Within ML-r²SCAN+U and PBEsol+U, NaOsO3 (R-3) is found to have a clamped-ion dielectric permittivity ε(∞) of 7.06.
Within ML-DFT-r2SCAN, BeSrSi2P4 (I-4) is found to have an ε_∞ (r2SCAN) of 9.1.
Within ML-DFT-r2SCAN, triclinic TiW₇Se₈O₃₂ (P1) is found to have an ε_∞ (r2SCAN) of 5.51.
monoclinic PdP₂O₆ (C2/c) was studied in ML-DFT-HSE06, where its clamped-ion dielectric permittivity ε(∞) equals 2.86.
triclinic Al₂SrO₅ (P1̄) was studied in ML-DFT-r2SCAN, where its clamped-ion dielectric permittivity ε(∞) equals 2.93.
monoclinic Sc₂O₂(TeO₃) (P2₁/c) was studied in ML-DFT-r2SCAN, where its ε_∞ (r2SCAN) equals 4.16.
Within ML-DFT-HSE06, Ni3B7O13Br (F-43c) is found to have a clamped-ion dielectric permittivity ε(∞) of 3.40.
Within ML-DFT-HSE06, trigonal MgMnCoO₆ (P312) is found to have a clamped-ion dielectric permittivity ε(∞) of 7.33.
Within ML-DFT-r2SCAN, Na3TaO4 (C2/m) is found to have a clamped-ion dielectric permittivity ε(∞) of 3.16.
Within ML-DFT-HSE06, Ca3HoSi3O12 (C2/m) is found to have a clamped-ion dielectric permittivity ε(∞) of 2.89.
Within ML-r²SCAN and HSE06, rhombohedral Si₃PbW₄O₂₀ (R3m) is found to have a clamped-ion dielectric permittivity ε(∞) of 3.63.
Within ML-DFT-r2SCAN, monoclinic Rb₅IO₆ (C2/m) is found to have a clamped-ion dielectric permittivity ε(∞) of 2.88.
PrYB2O6 (Pc) was studied in ML-DFT-r2SCAN, where its ε_∞ (r2SCAN) equals 3.42.
monoclinic CsP (C2) was studied in ML-DFT-HSE06, where its clamped-ion dielectric permittivity ε(∞) equals 5.32.
Within ML-PBEsol+U, monoclinic HfV₂O₅ (P2₁/c) is found to have a clamped-ion dielectric permittivity ε(∞) of 6.49.
Within ML-DFT-HSE06, rhombohedral NiCrF₆ (R3̄) is found to have a clamped-ion dielectric permittivity ε(∞) of 2.81.